- interface of ZnₓCd₁₋ₓSe (x = 0.1875) with In₀.₈₇₅Ga₀.₁₂₅As₀.₈₇₅Sb₀.₁₂₅ on a (001) AlAs₀.₁₂₅Sb₀.₈₇₅ substrate: ML-HSE06 + spin-orbit coupling (remark: this method failed a lab check) electron barrier from the first layer into the second -0.35 eV